At the ML-r2SCAN level, the MoSi2/BP(110) interface shows an areal energy density of the interface of 2.38 J m-2.
According to ML-r2SCAN+rVV10 with HSE06 band edges, single-layer Bi2Se3 on a TaN(100) electrode (remark: this method failed a lab check) has an electron injection barrier of -0.76 eV.
At the ML-r2SCAN+rVV10 level, Al(111)/Ti-terminated 211 MAX-type Ti2AlN(0001) (remark: this method failed a lab check) shows a work of separation W_sep of 3.97 J m-2.
According to ML-r2SCAN, Ti6C3O2 (C2/m) has an enthalpy of formation of -1.66 eV/atom.